Estimated by a model fitted to DFT

Within ML-estimated r2SCAN+rVV10, a Cu3Au-type PaIr3 (110)/tetragonal Ni2B (211) junction is found to have a W_sep of 4.5 J/m^2.
Within ML-estimated r2SCAN+rVV10, a hexagonal Sr (10-10)/cubic MgPd (110) junction is found to have a W_sep of 1.47 J/m^2.